Estimates, from a fitted model

ML-estimated ε_0
BaZrTeO5.4S0.6: 13.5
Ge1 O6 Pb1 S1: 24.7
Mo1 Na2 O9 V2: 9.8
Ca0.83Sr0.17MnO3 [Pnma]: 37.5
Er1 Fe3 O10 Zn4: 17.8
O6 Sr1 Te1 W1: 14.6
Li1 Mo1 Na1 O4: 6.1
Mg2 O3 Zn1: 12.6